Output of a DFT surrogate for real and hypothetical materials (not first-principles results):

When Si(001) covered by Fe$_{3}$Si, with Ti segregation is calculated with ML-r2SCAN with HSE06 band edges (remark: this method failed a lab check), the E$_{F}$ − E$_{v}$ at the interface is 0.66 eV. We ran ML-r2SCAN with HSE06 band edges on ZnO(000-1) covered by Sb (remark: this method failed a lab check) and found that its E$_{F}$ − E$_{v}$ at the interface is 1.80 eV. When InAlAs$_{2}$(001) covered by ZrB$_{12}$ is calculated with ML-r2SCAN with HSE06 band edges (remark: this method failed a lab check), the E$_{F}$ − E$_{v}$ at the interface is 0.96 eV. When ZnSe(110) covered by HfGa$_{3}$ is calculated with ML-r2SCAN with HSE06 band edges (remark: this method failed a lab check), the E$_{F}$ − E$_{v}$ at the interface is 1.52 eV. When HfRh3 on ZnO(10-10) is calculated with ML-r2SCAN with HSE06 band edges (remark: this method failed a lab check), the E$_{F}$ − E$_{v}$ at the interface is 2.67 eV. We ran ML-r2SCAN with HSE06 band edges on LaCu2 on 6H-SiC(000-1) (remark: this method failed a lab check) and found that its E$_{F}$ − E$_{v}$ at the interface is 1.00 eV. When diamond(111) covered by ScP is calculated with ML-r2SCAN with HSE06 band edges (remark: this method failed a lab check), the E$_{F}$ − E$_{v}$ at the interface is 1.17 eV. We ran ML-r2SCAN with HSE06 band edges on InAlAs$_{2}$(001) covered by NbPtSi (remark: this method failed a lab check) and found that its E$_{F}$ − E$_{v}$ at the interface is 0.70 eV.